Machine-learning estimates for materials that may not exist (not calculations):

compound; space group; case; method; remark; result
a-Si16.2Al13.3Sc8.7La3.3O35.1N23.4; -; -; an ML model of a learned potential; -; density 3.46 g/cm³
Al2Ca11Si10; C2/m; neutral Ca vacancy (VCa), Ca-rich; ML-r²SCAN; -; E_form 1.87 eV
MoB2(01−12)–Ca(111) interface; -; -; ML-r²SCAN+rVV10; this method failed a lab check; ideal work of separation (W_sep) 2.64 J/m2
Re(0001) on PtCoO2(11−20) (delafossite structure); -; -; ML-r²SCAN+rVV10; this method failed a lab check; ideal work of separation (W_sep) 3.30 J/m2
β-Al1.25Ga0.75O3/β-Ga2O3 on β-Al0.75In0.5Ga0.75O3(001); -; -; an ML model of a dielectric-dependent hybrid with spin–orbit coupling; this method failed a lab check; conduction band discontinuity ΔEc (positive if higher in β-Ga2O3) -1.07 eV
Fe2BiGdO6; P21/m; (100)-oriented surface; ML-r²SCAN; -; IP 4.95 eV
hafnium disulfide (HfS2); R-3m; Mo atom occupying a Hf lattice site (MoHf); ML-r²SCAN+rVV10 with HSE06 band edges; further charges may be stable; charge-state transition level (0/1+) referenced to the VBM 0.68 eV
orthorhombic FeP2(101) on top of rhombohedral CaCN2(01-12); -; -; ML-r²SCAN+rVV10; this method failed a lab check; separation work 0.77 J/m2
film of largely disordered IrPt on amorphous HfO2; -; -; ML-r²SCAN; a learned potential made the glass; unrelaxed W_sep 1.57 J/m2
Cd(10-10)–monolayer ZrS2 interface; -; -; ML-r²SCAN+rVV10; -; unrelaxed work of adhesion 0.52 J/m2
Cd2ZnAs6; F222; Fe on Cd's site; ML-r²SCAN with HSE06 band edges; further charges may be stable; charge-state transition level (1-/0) referenced to the VBM 0.97 eV
Ba4FeNi2Te6Pd2; R-3m; -; ML-r²SCAN; -; predicted electronic band gap 0.00 eV
MnFeSi2Ga4; C2/m; -; ML-r²SCAN; -; Drude plasma frequency 2.42 eV
R-3m KNdS2(10-14) on Pnma ScAlO3(001); -; -; ML-r²SCAN+rVV10 with HSE06 band edges; 4f levels left out; valence band discontinuity ΔEv (positive if higher in KNdS2) 1.46 eV
CuAgSb2; P-3m1; (11-20)-oriented surface; ML-RPBE; -; ΔE_ads(CO) at the RPBE level -0.25 eV
CrCu2YO; P4/mmm; -; ML-r²SCAN; -; predicted electronic band gap 0.00 eV